Estimated by a model fitted to DFT

| Formula | Space group | Case | Method | Remark | Result |
|---|---|---|---|---|---|
| rhombohedral perovskite lanthanum aluminate | - | (Fe_La–Cd_Al) defect complex | ML-predicted HSE | shallow levels aren't counted | (1+/2+) level relative to the valence band maximum 0.34 eV |
| rutile tin dioxide | P42/mnm, #136 | (Ge_Sn–C_O) defect complex | surrogate HSE | shallow levels aren't counted | (4+/6+) level relative to the valence band maximum 1 eV |
| 3C-SiC | F-43m | Bi on C's site next to S on Si's site | ML-estimated HSE | shallow levels aren't counted | (1+/2+) level relative to the valence band maximum 1.17 eV |
| zinc oxide | - | (F_i–Fe_Zn) defect complex | ML-HSE | shallow levels aren't counted | (1-/0) level relative to the valence band maximum 2.31 eV |
| θ-alumina | - | vanadium at an interstitial site adjacent to substitutional Ga on the Al site | ML-estimated HSE | shallow levels aren't counted | (1-/0) level relative to the valence band maximum 6.08 eV |
| alpha-quartz silica | - | (Cu_i–Be_Si) defect complex | ML-HSE | shallow levels aren't counted | (3-/1-) level relative to the valence band maximum 7.73 eV |
| cuprite (cuprous oxide) | - | (V_O–As_Cu) defect complex | ML-estimated HSE | shallow levels aren't counted | (1+/2+) level relative to the valence band maximum 0.53 eV |
| beta-Ga2O3 | C2/m | Nb on Ga's site next to Zr on Ga's site | surrogate HSE | shallow levels aren't counted | (1+/2+) level relative to the valence band maximum 3.17 eV |